A fitted model's guesses for possibly hypothetical materials

CaGe₂O₂ [P4/mbm]
functional: ML-r2SCAN meta-GGA
intrinsic resistivity at 300 K: 34.2 μΩ-cm

yttrium nickel germanide Y₂Ni₃Ge₅ [Cmc2₁]
functional: ML-r2SCAN meta-GGA
intrinsic resistivity at 300 K: 45.1 μΩ-cm

Ta3CrAl2C [Fd-3m]
functional: ML-DFT (PBEsol)
intrinsic resistivity at 300 K: 102 μΩ-cm

praseodymium aluminum silicide Pr₃Al₂Si₂ [Immm]
functional: ML-r2SCAN meta-GGA
intrinsic resistivity at 300 K: 51 μΩ-cm

HfCoCr₂ intermetallic [Cmcm]
functional: ML-r2SCAN meta-GGA
intrinsic resistivity at 300 K: 57 μΩ-cm

Er5Sb3 [P4/nmm]
functional: ML-DFT (PBEsol)
intrinsic resistivity at 300 K: 44.9 μΩ-cm

PtPdSb [I-43m]
functional: ML-r2SCAN meta-GGA
intrinsic resistivity at 300 K: 30.1 μΩ-cm

indium aluminum silicide InAlSi [P-6m2]
functional: ML-r2SCAN meta-GGA
intrinsic resistivity at 300 K: 12.0 μΩ-cm

Sm₂Cu₃NiPb intermetallic [C2]
functional: ML-r2SCAN meta-GGA
intrinsic resistivity at 300 K: 62 μΩ-cm

MgZn3 [Pm-3m]
functional: ML-r2SCAN meta-GGA
intrinsic resistivity at 300 K: 5.9 μΩ-cm

Ni₃SiP [Pmc2₁]
functional: ML-r2SCAN meta-GGA
intrinsic resistivity at 300 K: 25.9 μΩ-cm

NbVNi2Sb2 [P-3m1]
functional: ML-DFT (PBEsol)
intrinsic resistivity at 300 K: 83 μΩ-cm

ordered In₁.₅Ga₀.₅Se [R3m]
functional: ML-r2SCAN meta-GGA
intrinsic resistivity at 300 K: 61 μΩ-cm

Sc₂InGaRh₂ intermetallic [P-62m]
functional: ML-PBEsol with spin–orbit coupling
intrinsic resistivity at 300 K: 56 μΩ-cm

Y2RuZn [P4/mmm]
functional: ML-DFT (PBEsol)
intrinsic resistivity at 300 K: 18.8 μΩ-cm

manganese iridium oxide Mn₆IrO₅ [C2/m]
functional: ML-DFT (PBEsol)
intrinsic resistivity at 300 K: 64 μΩ-cm

rhenium carbide Re₃C₂ [R-3m]
functional: ML-r2SCAN meta-GGA
intrinsic resistivity at 300 K: 13.6 μΩ-cm

hafnium carbide Hf₅C₄ [Cmce]
functional: ML-r2SCAN meta-GGA
intrinsic resistivity at 300 K: 25.9 μΩ-cm

DyCu₂Co₂ intermetallic [I4/mmm]
functional: ML-DFT (PBEsol)
intrinsic resistivity at 300 K: 14.7 μΩ-cm

BaAg2 [Imma]
functional: ML-r2SCAN meta-GGA
intrinsic resistivity at 300 K: 21.8 μΩ-cm

SiSn2Pt15 [P-62c]
functional: ML-r2SCAN meta-GGA
intrinsic resistivity at 300 K: 45.8 μΩ-cm

lanthanum cerium actinium nitride LaCe₂AcN₄ [P2/m]
functional: ML-DFT (PBEsol)
intrinsic resistivity at 300 K: 56 μΩ-cm

titanium phosphide Ti₂P [P-62m]
functional: ML-r2SCAN meta-GGA
intrinsic resistivity at 300 K: 137 μΩ-cm

ZrAg₂Bi₂ intermetallic [P-3m1]
functional: ML-r2SCAN meta-GGA
intrinsic resistivity at 300 K: 46.1 μΩ-cm

ZnAg₃GePd₆ [Pnma]
functional: ML-r2SCAN meta-GGA
intrinsic resistivity at 300 K: 8.2 μΩ-cm

PdIrCd₄NdLa₃ [R-3]
functional: ML-PBEsol with spin–orbit coupling
intrinsic resistivity at 300 K: 92 μΩ-cm

CoZr₈ intermetallic [I4/mmm]
functional: ML-DFT (PBEsol)
intrinsic resistivity at 300 K: 80 μΩ-cm

erbium iron silicide Er₃FeSi₃ [C2/m]
functional: ML-DFT (PBEsol)
intrinsic resistivity at 300 K: 121 μΩ-cm

palladium cadmium sulfide PdCdS [P2₁3]
functional: ML-PBEsol with spin–orbit coupling
intrinsic resistivity at 300 K: 76 μΩ-cm

lutetium titanium nitride LuTiN₂ [R-3m]
functional: ML-r2SCAN meta-GGA
intrinsic resistivity at 300 K: 22.8 μΩ-cm

Zr₂BeMo intermetallic [Cmcm]
functional: ML-r2SCAN meta-GGA
intrinsic resistivity at 300 K: 62 μΩ-cm

SrRu₄Pd₆ intermetallic [I-42m]
functional: ML-r2SCAN meta-GGA
intrinsic resistivity at 300 K: 54 μΩ-cm